# Output of a DFT surrogate

| Formula | Space group | Method | Cohesive energy with spin-orbit coupling [eV/atom] |
|---|---|---|---|
| Ba21Sr3Zn4Ge4Rh8 | P-3m1 | ML-DFT (r2SCAN) | 3.16 |
| Ba2Au2In3 | C2/m | ML-DFT (r2SCAN) | 3.16 |
| LaPdPt2 | R-3m | ML-DFT (r2SCAN) | 5.54 |
| Mo2AgIn | Fm-3m | ML-DFT (r2SCAN) | 3.88 |
| Ca12Al2Ga3Pd | P3m1 | ML-DFT (r2SCAN) | 2.78 |
| K2Rb4Bi2SbBr15 | Cc | ML-r2SCAN+rVV10 | 2.69 |
| NiCuScTe3 | C2/m | ML-r2SCAN+rVV10 | 3.93 |
| Hg2GeTe4 | P3221 | ML-r2SCAN+rVV10 | 2.16 |
| Sc9MnCo18P14 | Pnma | ML-DFT (r2SCAN) | 5.02 |
| RbAu(Ir3)4 | C2/c | ML-DFT (r2SCAN) | 5.84 |
| PbBi2Te4 | R-3m | ML-r2SCAN+rVV10 | 2.40 |
| MgCaHfZrO6 | F-43m | ML-DFT (r2SCAN) | 6.68 |
| AgPtGa | P1 | ML-r2SCAN+rVV10 | 4.16 |
| Ba4La8Ni9Ir3Pt24 | R-3m | ML-DFT (r2SCAN) | 5.43 |
| La8TeSb5 | I-4 | ML-r2SCAN+rVV10 | 4.90 |
| Ca2Zn4Fe3RhAu4 | P4mm | ML-DFT (r2SCAN) | 3.40 |